Calculated results with some random noise added

{"formula": "anatase TiO2", "case": "Al on Ti's site next to N on O's site", "xc": "approximate HSE06", "binding energy (positive if they attract) (Al_Ti(-1) + N_O(+5) → Al_Ti–N_O(+4)) [eV]": 0.76}
{"formula": "2H-WS2", "case": "Mo occupying one W site paired with the S vacancy at nearest-neighbour distance", "xc": "approximate HSE06", "pair binding energy (Mo_W(0) + v_S(-1) → Mo_W–v_S(-1)) [eV]": 0.57}
{"formula": "monoclinic HfO2", "case": "single Ti atom replacing Hf adjacent to F at an interstitial site", "xc": "approximate HSE06", "remark": "Ti_Hf–F_i can rearrange into a lower defect; F_i can rearrange into a lower defect", "binding energy (positive if they attract) (Ti_Hf(0) + F_i(-1) → Ti_Hf–F_i(-1)) [eV]": 0.29}
{"formula": "beta-Ga2O3", "sg": "C2/m", "case": "nearest-neighbor pair of substitutional Sn on the Ga sublattice and Hf on the Ga site", "xc": "approximate HSE06", "binding energy (attraction positive) for Hf_Ga(+1) + Sn_Ga(+1) → Hf_Ga–Sn_Ga(+2) [eV]": -0.32}
{"formula": "sinoite (Si2N2O)", "case": "complex of C at a N site and a C_N substitution", "xc": "approximate HSE06", "binding energy with pair and constituents neutral [eV]": -0.2}
{"formula": "monoclinic ZrO2", "sg": "P21/c", "case": "F at an interstitial site in the first coordination shell of substitutional Y on the Zr site", "xc": "approximate HSE06", "remark": "Y_Zr–F_i(0) can rearrange into a lower defect; the host may rearrange around Y_Zr–F_i(0); Y_Zr–F_i can rearrange into a lower defect; the host may rearrange around Y_Zr(+1); F_i(+1) can rearrange into a lower defect; F_i can rearrange into a lower defect", "binding energy evaluated at the host's own trapped hole's level [eV]": 1.52}
{"formula": "diamond-cubic Ge", "sg": "Fd-3m", "case": "Al on Ge's site next to a vacancy of Ge", "xc": "approximate HSE06", "charge-conserving binding energy for Al_Ge(-1) + v_Ge(-2) → Al_Ge–v_Ge(-3) [eV]": 0.19}
{"formula": "B4 ZnO", "case": "F_O-Na_Zn pair", "xc": "approximate HSE06", "remark": "a level of Na_Zn may be missing", "binding energy (positive if they attract) (between neutral defects) [eV]": 3.03}
{"formula": "crystalline InGaZnO4, with Ga and Zn ordered in rows", "case": "nearest-neighbor pair of a H_i interstitial and a N atom occupying an O site", "xc": "approximate HSE06", "binding energy of the neutral pair [eV]": 2.19}
{"formula": "β-Si3N4", "case": "Ge in place of one Si atom next to a P_Si substitution", "xc": "approximate HSE06", "remark": "Ge_Si–P_Si(-5) has rearranged away from the named sites; some electrons of Ge_Si–P_Si(-5) may be the host's own; Ge_Si–P_Si(-5) may not be converged; some electrons of P_Si(-3) may be the host's own", "complex binding energy for total charge -5 [eV]": -1.34}
{"formula": "alpha-GaN", "case": "vacant N site and the O_N substitutional defect side by side", "xc": "approximate HSE06", "energy gain upon O_N(+1) + v_N(+3) → O_N–v_N(+4) [eV]": -1.02}
{"formula": "HfSiO4", "sg": "I41/amd", "case": "Ti on Hf's site next to a vacancy of Si", "xc": "approximate HSE06", "remark": "Ti_Hf–v_Si(0) can rearrange into a lower defect; the host may rearrange around Ti_Hf–v_Si(0); Ti_Hf–v_Si can rearrange into a lower defect; v_Si(0) can rearrange into a lower defect; v_Si can rearrange into a lower defect", "binding energy with pair and constituents neutral [eV]": 0.88}
{"formula": "zinc-blende InP", "sg": "F-43m", "case": "nearest-neighbor pair of oxygen on the phosphorus site and a C_P substitution", "xc": "approximate HSE06", "binding energy (positive if they attract) (C_P(-1) + O_P(+1) → C_P–O_P(0)) [eV]": 0.13}
{"formula": "α-Al2O3", "case": "Si on Al's site next to a vacancy of Al", "xc": "approximate HSE06", "remark": "Si_Al–v_Al can rearrange into a lower defect; v_Al can rearrange into a lower defect", "neutral binding energy [eV]": 7.27}
{"formula": "wurtzite AlN", "case": "complex of Zr at an Al site and a N atom at an interstitial site", "xc": "approximate HSE06", "complex binding energy for total charge 0 [eV]": 1.88}
{"formula": "c-BN", "case": "single Be atom replacing B as a nearest neighbour of a vacant B site", "xc": "approximate HSE06", "remark": "Be_B–v_B can rearrange into a lower defect", "stabilization energy of the pair in Be_B(-1) + v_B(-1) → Be_B–v_B(-2) [eV]": -0.64}